Machine-learning estimates, not calculations

According to estimated HSE06, Nb at the Hf position neighboring Nb at the Hf position (Nb_{Hf}–Nb_{Hf}) in monoclinic HfO2 (space group P21/c) has a complex binding energy (isolated defects minus complex) for Fermi level at the host's own trapped hole's level of -0.13 eV.